Rough figures, taken from calculations and perturbed at random

Crystal  System  Theory  Remark  Result
4H-carborundum  Be<sub>Si</sub>-Ge<sub>Si</sub> complex  approximate HSE06  -  association energy for Be<sub>Si</sub><sup>1-</sup> + Ge<sub>Si</sub><sup>0</sup> ⇌ (Be<sub>Si</sub>–Ge<sub>Si</sub>)<sup>1-</sup> (positive means attraction) -0.14 eV
baddeleyite-type hafnium(IV) oxide  Mg<sub>Hf</sub>-Y<sub>Hf</sub> complex  approximate HSE06  the host may rearrange around Mg_Hf(+1)  association energy for Mg<sub>Hf</sub><sup>1+</sup> + Y<sub>Hf</sub><sup>1-</sup> ⇌ (Mg<sub>Hf</sub>–Y<sub>Hf</sub>)<sup>0</sup> (positive means attraction) 1.22 eV